Learned estimates of DFT results for materials that may not exist.

TaCoNi4 (C2/m); ML-r2SCAN meta-GGA; charge-current spin polarization P_j 19 %
CaZr₆Ta₁₅NbNi₆ (Immm, No. 71); ML-r2SCAN meta-GGA; charge-current spin polarization P_j 2 %
TaNbMnSn₄ (Imm2, No. 44); ML-r2SCAN meta-GGA; charge-current spin polarization P_j 2 %
IrV₂O₆ (P4₂/mnm, No. 136); ML-r2SCAN meta-GGA; charge-current spin polarization P_j 97 %
Ni2CoZn (I4/mmm); ML-r2SCAN meta-GGA; charge-current spin polarization P_j 70 %
Y₂Th₂Ni₃P₆ (Pm3̄m, No. 221); ML-r2SCAN meta-GGA; charge-current spin polarization P_j 0 %
Ge₃Co₂Ir₃ (Pmmm, No. 47); ML-r2SCAN meta-GGA; charge-current spin polarization P_j 23 %
Ni₄Zn (I4/m, No. 87); ML-r2SCAN meta-GGA; charge-current spin polarization P_j 63 %
V2WRe (Fm-3m); ML-r2SCAN meta-GGA; charge-current spin polarization P_j -17 %
CoOsRh (C2/m); ML-r2SCAN meta-GGA; charge-current spin polarization P_j -9 %
Mn₆FeSnGe₂ (P4/mmm, No. 123); ML-r2SCAN meta-GGA; charge-current spin polarization P_j 23 %
Y₂Ni₃P₄ (P4̄m2, No. 115); ML-r2SCAN meta-GGA; charge-current spin polarization P_j 14 %
Cr₁₃Si₂ (P1̄, No. 2); ML-r2SCAN meta-GGA; charge-current spin polarization P_j 4 %
HfCrSi (P6̄2m, No. 189); ML-r2SCAN meta-GGA; charge-current spin polarization P_j 8 %
BaPdRuO₆ (P312, No. 149); ML-r2SCAN meta-GGA; charge-current spin polarization P_j 100 %
Al6ZnCu2Ni4Rh9 (F-43m); ML-r2SCAN meta-GGA; charge-current spin polarization P_j 43 %
Gd4Al3Ga3B12 (P-62m); ML-r2SCAN meta-GGA; charge-current spin polarization P_j -1 %
NbCo₄Ag (F4̄3m, No. 216); ML-r2SCAN meta-GGA; charge-current spin polarization P_j 11 %
BaTbMn₂O₆ (P2₁/c, No. 14); ML-r2SCAN+U (remark: 4f moments left out); charge-current spin polarization P_j 100 %
Ca₆CuIn₂N (C2/m, No. 12); ML-r2SCAN meta-GGA; charge-current spin polarization P_j -11 %
La3Cu2O6 (I4/mmm); ML-r2SCAN+U; charge-current spin polarization P_j -11 %
MnCoNiAg (F4̄3m, No. 216); ML-r2SCAN meta-GGA; charge-current spin polarization P_j 72 %
V₆FeRe₅ (Immm, No. 71); ML-r2SCAN meta-GGA; charge-current spin polarization P_j -14 %
VCoNi₄ (C2/m, No. 12); ML-r2SCAN meta-GGA; charge-current spin polarization P_j 7 %
La₃Co₂O₆ (I4/mmm, No. 139); ML-r2SCAN+U; charge-current spin polarization P_j 35 %
AlV₂Zn₂CrAu (P3̄m1, No. 164); ML-r2SCAN meta-GGA; charge-current spin polarization P_j 6 %
Ca₁₅Y₁₀Mn₂Zn₃In₁₀ (P3m1, No. 156); ML-r2SCAN meta-GGA; charge-current spin polarization P_j -5 %
Ru₃TaFe₂ (P4/mmm, No. 123); ML-r2SCAN meta-GGA; charge-current spin polarization P_j 4 %
Zn₁₂FeCoNi₄ (C2/m, No. 12); ML-r2SCAN meta-GGA; charge-current spin polarization P_j 44 %
Co₅PdS₈ (F4̄3m, No. 216); ML-r2SCAN meta-GGA; charge-current spin polarization P_j 77 %
LaNiGa₇ (Cmcm, No. 63); ML-r2SCAN meta-GGA; charge-current spin polarization P_j 8 %
CeCu₅Sn (Pnma, No. 62); ML-r2SCAN meta-GGA; charge-current spin polarization P_j -27 %